Formula, Symmetry, Case, Method, Remark, Result
KMnCr2Br6Cl2, P2_1, -, ML-r²SCAN+U+rVV10, -, mean electron effective mass 7 electron masses
monolayer HfS2 on NbN(100), -, -, ML-r²SCAN+rVV10 with HSE06 band edges, this method failed a lab check, electron barrier 0.3 eV
Ag2CdO4, I41/a, C on O's site, ML-HSE, further charges may be stable, transition level above valence band (0/-1) 2.0 eV
a-SiO2/a-HfO2 interface with Yb–Pr oxide interlayer (cation ratio 75:25), -, -, ML-r²SCAN, a learned potential made the glass; this method failed a lab check; the HfO2 is largely crystalline, threshold shift -0.36 V
Cu2MgGeO4 (010) surface, Pmn2_1, -, ML-r²SCAN, -, ionization potential 4.8 eV
strontium magnesium disilicate, P-42_1m, -, ML-r²SCAN, -, static dielectric constant 8
VFeRuZn (111) surface, F-43m, -, ML-r²SCAN, -, work function 4.3 eV
Ca4CrCo2C5, C2/m, -, ML-r²SCAN, -, shear modulus 35 GPa